These calculated values have been blurred a little, so none is exact

## wurtzite GaN (P63mc), substitutional C on the Ga site next to In substituting for Ga
approximate HSE06 results
reaction energy gain for C_Ga(+1) + In_Ga(0) + e⁻ → C_Ga–In_Ga(0): -0.07 eV

## rhombohedral LiTaO₃, interstitial vanadium diffusion, q = +5
approximate r2SCAN meta-GGA results
remark: The lowest form's or the saddle's largest moves, in the smaller cell and then in HSE06, add up to over 0.8 Å, so HSE06's value is less sure
migration barrier (in all three dimensions): 2.73 eV

## β-Ga2O3, Li interstitial immediately neighbouring substitutional Fe on the Ga site
approximate HSE06 results
binding energy (positive if they attract) (Fe_Ga(+1) + Li_i(+1) → Fe_Ga–Li_i(+2)): -0.38 eV

## monoclinic ZrO2, niobium on the zirconium site next to a vacant zirconium site
approximate HSE06 results
remark: the host may rearrange around Nb_Zr–v_Zr(+1); the host may rearrange around Nb_Zr–v_Zr(0)
+1/0 thermodynamic level (from VBM): 2.07 eV

## β-Si3N4 (P63/m), magnesium in place of one silicon atom paired with a nitrogen vacancy
approximate HSE06 results
binding energy of the -2 complex: 1.75 eV

## zinc-blende GaSb, Te in place of one Sb atom next to a Te_Sb substitution
approximate HSE06 results
reaction energy gain for Te_Sb(+1) + Te_Sb(+1) → Te_Sb–Te_Sb(+2): -0.41 eV

## 4H-SiC (P63mc), Sc on Si's site next to vanadium (V, which isn't a vacancy) on Si's site
approximate hybrid DFT (HSE06) results
transition level ε(-1/-2) measured from the VBM: 2.79 eV

## C (Fd-3m), Au migration by the interstitial mechanism, diamond-cubic, charge -1
approximate r2SCAN results
kinetic barrier to long-range diffusion (in all three dimensions): 7.62 eV

## hexagonal La2O3, F at an O site next to Si in place of one La atom
approximate HSE06 results
remark: some electrons of F_O–Si_La(-5) may be the host's own; F_O–Si_La(-5) may not be converged; the host may rearrange around F_O–Si_La(-5)
binding energy associated with F_O(-1) + Si_La(-1) + 3 e⁻ → F_O–Si_La(-5): 2.47 eV

## litharge-type SnO, first-neighbour pair formed by a vacant O site and Ga occupying one Sn site
approximate HSE06 results
pair binding energy for a Fermi level at the valence band's top: 0.26 eV

## BN (F-43m), migration of interstitial palladium, zinc-blende, charge +2, unpaired electrons: 2
approximate r2SCAN results
remark: If the spin changes on the way, to 0 unpaired electrons, the barrier in r2SCAN could be as low as 2.29 eV; In HSE06 the form with 0 unpaired electrons is 0.10 eV lower, and its own barrier is 2.36 eV
migration barrier (in all three dimensions): 2.76 eV

## silicon, extra N atom between lattice sites paired with one S atom in place of a host Si atom at nearest-neighbour distance
approximate HSE06 results
binding energy (positive if they attract) (between neutral defects): 1.38 eV

## α-Al2O3, V_Al vacancy beside Ga at an Al site
approximate HSE06 results
remark: Ga_Al–v_Al can rearrange into a lower defect
-2/-3 level relative to the VBM: 1.65 eV

## W (Im-3m), Sn hopping via vacancies, bcc, on W's site, paired with a vacancy of W
approximate r2SCAN results
kinetic barrier to long-range diffusion (in all three dimensions): 2.52 eV

## monoclinic HfO2, diffusing In interstitials, q = +1
approximate r2SCAN results
migration barrier (within the (1 0 0) plane): 2.34 eV

## 2H-WS2 (P63/mmc), complex of Nb in place of one W atom and a missing W atom
approximate HSE06 results
(-1/-2) level measured from the valence band maximum: 0.69 eV

## rhombohedral LaAlO3 (R-3c), Sr substituting for La adjacent to Sr substituting for La
approximate HSE06 results
complex binding energy, Sr_La(-1) + Sr_La(-1) → Sr_La–Sr_La(-2): -0.18 eV

## wurtzite AlN, 1NN complex of Ga occupying one Al site with C on the N sublattice
approximate HSE06 results
transition level below conduction band (+1/0): 5.01 eV

## GeO2 (P3121), mobile interstitial C in the +4 charge state, α-quartz
approximate r2SCAN results
remark: r2SCAN's barrier changed by +0.40 eV from the smaller supercell to the larger, so it may not be converged in the cell's size; In r2SCAN a form with the displaced host atom further from the guest, or the host further rearranged, lies up to 0.3 eV below the lowest compact form
migration barrier (in all three dimensions): 1.61 eV

## SnO2 (P42/mnm), Ge migration by the vacancy mechanism, rutile, on Sn's site, paired with a vacancy of Sn, charge -4
approximate HSE06 results
remark: r2SCAN's barrier changed by -0.31 eV from the smaller supercell to the larger, so it may not be converged in the cell's size
long-range migration barrier (in all three dimensions): 2.82 eV

## wurtzite ZnO (P63mc), one N atom in place of a host O atom paired with a single Li atom replacing Zn at nearest-neighbour distance
approximate HSE06 results
remark: Li_Zn probably holds its hole too weakly here
equilibrium binding energy at mid-gap: 0.29 eV

## alpha-quartz SiO2 (P3221), C_O-Cu_i pair
approximate HSE06 results
remark: the host may rearrange around C_O–Cu_i(-3); C_O–Cu_i(-3) may not be converged; the host may rearrange around Cu_i(-1)
binding energy (positive if they attract) (C_O(-2) + Cu_i(-1) → C_O–Cu_i(-3)): -0.04 eV

## CuAu-I ordered InGaAs2, As monovacancy paired with an empty Ga lattice site at nearest-neighbour distance, an ordered alloy
approximate HSE06 results
remark: v_Ga can rearrange into a lower defect
binding energy when E_F lies at the conduction band's bottom: 1.9 eV

## bixbyite Y2O3, F substituting for O next to a Hf atom occupying an Y site
approximate HSE06 results
E(0/-1) − E_VBM: 5.13 eV